Estimates, from a fitted model

Columns: ML-estimated thermal conductivity [W/(cm K)]; ML-estimated polycrystalline bulk modulus [GPa]
CoI0.05Cl0.95S is 0.0425, 32.4
Li3PSe4 is 0.0176, 27.4
EuCo5Ge is 0.114, 122
Gd2.9Pb0.1Co5O12 is 0.0493, 173
CrGeSe3 is 0.0278, 41.0
Ti5GaP3 is 0.071, 152
Bi2Cl3I6K3 is 0.00276, 14.2
Sn0.91Co0.09O2 [P42/mnm] is 0.384, 213
K4NiW3O12 is 0.0235, 81
SnBi2C3NO6F is 0.0131, 44.5
NdGe3Os is 0.149, 117
Sc0.37Yb1.63Si2O7 is 0.0392, 154
Mg2Ge0.07Si0.93 is 0.051, 55
LiCu2Ge3 is 0.364, 85
Rh3Si2Te6 is 0.0391, 52
CsTa3(TeO6)2 is 0.0171, 76
Y6CdBr10 is 0.0078, 28.1
Ho6MnTe2 is 0.0135, 60
Ag3HgBr4 is 0.00302, 27.3
ZnZrSe3 is 0.0147, 40.9
Tl4Sb2Cs3O9F7 is 0.0113, 50
Cd0.83Mn0.17Te is 0.0172, 39.2
InVH2O5 is 0.0305, 63
Na2Zr2O5 is 0.0304, 99